ML-r²SCAN gives VPt3 on AlN(0001) an energy per unit interface area of 1.87 J m⁻².
ML-r²SCAN predicts that a ScIr2 contact to 4H-SiC(0001) has an energy per unit interface area of 0.95 J m⁻².
ML-r²SCAN gives an Ag3Sn contact to InGaAs2(110) an energy per unit interface area of 0.59 J m⁻².
ML-r²SCAN predicts that an Er contact to ZnO(0001) has an energy per unit interface area of -7.10 J m⁻².
ML-r²SCAN gives a CuAl2 contact to InGaAs2(110) an energy per unit interface area of 0.78 J m⁻².
ML-r²SCAN predicts that a Ca5Si3 contact to ZnS(110) has an energy per unit interface area of -1.50 J m⁻².
ML-r²SCAN predicts that a TiAl3 contact to BeTe(110) has an energy per unit interface area of 1.10 J m⁻².
ML-r²SCAN predicts that Pt5Ga3 on GaP(110) has an energy per unit interface area of 0.58 J m⁻².
ML-r²SCAN predicts that a FeSn contact to c-BN(001) has an energy per unit interface area of 4.71 J m⁻².
ML-r²SCAN predicts that a CrSi contact to InAs(100) has an energy per unit interface area of 1.70 J m⁻².
ML-r²SCAN gives an Er3Si5 contact to F-terminated diamond(110) an energy per unit interface area of -4.43 J m⁻².
ML-r²SCAN gives a LaRh3 contact to InAlAs2(001) an energy per unit interface area of -0.39 J m⁻².
ML-r²SCAN predicts that a Pt3In contact to ZnO(000-1) has an energy per unit interface area of 1.04 J m⁻².
ML-r²SCAN gives a Pd5In3 contact to c-BN(001) an energy per unit interface area of 5.03 J m⁻².
ML-r²SCAN gives ScZn12 on 6H-SiC(0001) an energy per unit interface area of 1.77 J m⁻².
ML-r²SCAN predicts that PtIn2 on ZnO(10-10) has an energy per unit interface area of 1.19 J m⁻².